{"formula": "K2In2PoS3", "sg": "#5", "xc": "ML-r2SCAN+rVV10 and r2SCAN", "second-order elastic constant C33 [GPa]": 40}
{"formula": "Sc2Ru2B2C", "sg": "C2/m", "xc": "ML-r2SCAN", "second-order elastic constant C33 [GPa]": 290}